Calculated results with some random noise added

We ran approximate HSE06 on Si on Hf's site in HfO2 (space group Pca21) and found that its transition level above valence band (0/-1) is 4.92 eV. We ran approximate HSE06 on C on Si's site next to a vacancy of Si in beta-Si3N4 (space group P63/m) (remark: the host may rearrange around C_Si–v_Si(-1); C_Si–v_Si can rearrange into a lower defect) and found that its transition level above valence band (0/-1) is 1.14 eV. We ran approximate HSE06 on the (Ga_Al–N_O) defect complex in theta-alumina and found that its transition level above valence band (0/-1) is 2.7 eV. We ran approximate HSE06 on the (Ga_Al–Hf_Al) defect complex in wurtzite aluminum nitride (space group P6₃mc) and found that its transition level above valence band (+1/0) is 4.87 eV. We ran approximate HSE06 on the point defect Va_Ca in α-calcium fluoride (remark: the host may rearrange around v_Ca(+1); a lower state of v_Ca(+1) may be missing; the host may rearrange around v_Ca(0)) and found that its transition level above valence band (+1/0) is 0.87 eV. When Al on Ga's site next to Mn on Ga's site in wurtzite GaN (space group P63mc) is calculated with approximate HSE06, the transition level above valence band (+1/0) is 0.68 eV.